A fitted model's guesses for real and hypothetical materials (not simulated directly)

ML-r2SCAN gives MnCu4Bi2 (space group P4_2/mnm) a reflectance at 550 nm of 60.6 %.
ML-r2SCAN gives BaSnAl11 (space group C2/m) a reflectance at 550 nm of 82.7 %.